{"compound": "Ta7VAg24S32", "space_group": "P3", "system": "calculated at 300 K", "method": "ML-r2SCAN+rVV10", "heat capacity weighted anharmonic linewidth percent of frequency": 5.90}
{"compound": "MoO3Cl", "space_group": "P1", "method": "ML-r²SCAN", "strongest infrared line [cm-1]": 846}
{"compound": "Sr2YMn6Ir8", "space_group": "R3m", "method": "ML-r²SCAN", "size of the spin polarisation at Fermi level [%]": 0.9}
{"compound": "Li4CO4", "space_group": "P-1", "method": "ML-r²SCAN", "vibrational free energy (600 K) [meV/atom]": 16}